Estimates, from a fitted model

Each compound, then its ML-estimated fundamental band gap [eV]
CdGaSbTe: 0.96
Cs4CuI6: 3.28
NaInSiSe4: 2.69
Ba2Ni0.62Zn0.38TeO6: 3.39
EuSb2S3.76Se0.24: 1.18
P0.25V1.75O5: 2.17
CdAg2(AsS3)2: 2.02
SeS3: 2.26